Predictions of a model fitted to DFT for known or invented materials:

When Mo3Os2C(310) (space group P4132) is calculated with ML-r2SCAN meta-GGA, the specific surface energy is 3.0 J/m².